ML estimates for known or invented materials (not calculations)

Compound & Space group & Case & Functional & Remark & Result \\
\hline
BaV$_2$ & Imma & - & ML-r2SCAN meta-GGA & - & room-temperature resistivity 111 μΩ·cm \\
Pm-3m HfRu(110) on I41/a NbO2(100) & - & - & ML-r2SCAN+rVV10 with HSE06 band edges & this method failed a lab check & Φ$_{Bn}$ 0.4 eV \\
Cu$_5$InTe$_4$ (210) & P4/mmm & - & ML-r2SCAN+rVV10 & - & surface energy per unit area 0.4 J/m² \\
NiTe$_2$(0001)/Bi$_2$Te$_2$Se(0001) interface & - & - & ML-r2SCAN+rVV10 with HSE06 band edges & this method failed a lab check & Φ$_{Bn}$ -0.5 eV \\
non-crystalline Si$_{11}$Se$_{89}$ (at.%) & - & - & ML-r2SCAN+D3 & a learned potential made the glass & formation energy -0.1 eV atom⁻¹ \\
Ca4OF6 & P42/nmc & at 300 K & ML-r2SCAN meta-GGA & - & κ$_L$ (isotopically pure) 6 W/m-K \\
Zn2Mo4Se6S5 & Cm & - & ML-r2SCAN+rVV10 & - & modulus of elasticity in shear 28 GPa \\
Zr2CrAl3 & R-3m & (02-21) surface & ML-DFT (PBEsol) & - & work function φ 4.0 eV \\
BaF$_2$(111) with a V(110) overlayer & - & - & ML-r2SCAN+rVV10 & this method failed a lab check & W$_{sep}$ 0.8 J/m² \\
a-Al$_{0.7}$Zr$_{0.3}$O$_{1.2}$N$_{0.3}$/GaN heterojunction & - & - & ML-r2SCAN with hybrid band edges & a learned potential made the glass; this method failed a lab check & electron barrier from the semiconductor into the insulator 1.7 eV \\
amorphous Ti69Nb31 oxide & - & - & ML-r2SCAN+rVV10 & a learned potential made the glass & formation energy -3.1 eV atom⁻¹ \\
crystalline Zr3NbN4 on amorphous HfO2 & - & - & ML-r2SCAN meta-GGA & a learned potential made the glass & rigid work of separation 2.2 J/m² \\
CuLaSi (11-20) & P-6m2 & - & ML-RPBE & - & RPBE ΔE$_{ads}$(*N) -1.1 eV \\
Bi$_2$CsO$_6$V & Cc & - & ML-r2SCAN+rVV10 & - & modulus of elasticity in shear 19 GPa \\
C$_{22}$H$_{24}$N$_2$NiO$_8$ & P-1 & - & ML-r2SCAN+rVV10 & - & predicted band gap 2.2 eV \\
Dy$_6$IrSe$_5$ & C2/m & - & ML-r2SCAN meta-GGA & - & formation energy from the elements -1.9 eV atom⁻¹ \\
BrGa$_2$H$_7$O$_3$PbSi$_6$ (100) & P2$_1$/c & - & ML-r2SCAN+rVV10 & - & surface energy per unit area 0.1 J/m² \\
CsGaLi$_2$Rb$_2$S$_3$Se & P2$_1$/c & - & ML-r2SCAN+rVV10 & - & modulus of elasticity in shear 12 GPa \\
O-terminated diamond(100) contacted by PtBi & - & - & ML-r2SCAN with HSE06 band edges & this method failed a lab check & Φ$_{Bn}$ 2.7 eV \\
H$_{31}$LiMg$_{10}$Os$_3$W$_2$ & P1 & tungsten interstitial (W$_\text{i}$) & ML-DD-RSH-CAM & further charges may be stable & trap level E$_t$ − E$_v$ (0/-1) 3.2 eV \\
GaNd$_3$NiS$_7$ & P6$_3$ & - & ML-r2SCAN meta-GGA & - & formation energy from the elements -1.8 eV atom⁻¹ \\
BiLiO$_6$Pb$_2$ & Pmc2$_1$ & - & ML-r2SCAN meta-GGA & - & predicted band gap 1.2 eV \\
ZnOsO4 & P-3 & Zn migration by the vacancy mechanism, charge: 2, path: the easiest & ML-r2SCAN on a learned potential's paths & - & E$_m$ 1.1 eV \\
MgMnO$_6$Tl$_2$ (01-12) & R3 & from the bulk band edges & ML-HSE06 hybrid DFT & - & ionisation energy 7.1 eV \\
amorphous Ge33As7Se60 & - & - & ML-r2SCAN+D3 & a learned potential made the glass & formation energy -0.1 eV atom⁻¹ \\
HfC(110) with an In(101) overlayer & - & - & ML-r2SCAN+rVV10 & this method failed a lab check & W$_{sep}$ 2.8 J/m² \\
non-crystalline As$_{21}$Te$_{79}$ (at.%) & - & - & ML-r2SCAN+rVV10 & a learned potential made the glass & modulus of elasticity 19 GPa \\
Ag2CdGeTe2S2 & C2 & Ag vacancy & ML-HSE06 hybrid DFT & further charges may be stable & trap level E$_t$ − E$_v$ (0/-1) 0.0 eV \\
Nb4PtSi4 & Amm2 & (311) surface & ML-r2SCAN meta-GGA & - & surface energy per unit area 2.0 J/m² \\
N$_3$TaTh & Pnma & - & ML-r2SCAN, quasi-harmonic to first order & - & average linear CTE at 300 K (r2SCAN) 10 ×10⁻⁶ K⁻¹ \\
ML BiOI in contact with 1T-TaSe$_2$ & - & - & ML-r2SCAN+rVV10 & - & unrelaxed W$_{sep}$ 0.2 J/m² \\
non-crystalline Ga$_{17}$Hf$_5$Ge$_{45}$Se$_{33}$ (at.%) & - & - & ML-r2SCAN meta-GGA & a learned potential made the glass & DC dielectric constant 20 \\